ML-DFT-r2SCAN gives Sc3In3B2Au4S14 (space group I-4) (at 300 K) an isotopically pure lattice thermal conductivity of 0.37 W/(m·K).

ML-DFT-r2SCAN gives Re10Ge3Pt3(011) surface (space group Fmm2) a surface energy σ of 2.16 J/m2.

ML-DFT-r2SCAN predicts that crystalline MoNbC2 on amorphous SiO2 (remark: a learned potential made the glass; this method failed a lab check) has an effective metal work function of 4.16 eV.

ML-r2SCAN+rVV10 gives BeAl2Te4 (space group Pc) an enthalpy of formation of -0.51 eV per atom.